Estimated by a model fitted to DFT

According to ML-estimated HSE06, the Cl_Si-H_Si complex in 4H-SiC (remark: shallow levels aren't counted) has a +1/0 charge-state transition energy above the VBM of 1.25 eV.
According to ML-estimated HSE06, Cd on Hf's site next to Li on Hf's site in monoclinic HfO2 (remark: shallow levels aren't counted) has a transition level for 0/-1 relative to the VBM of 0.95 eV.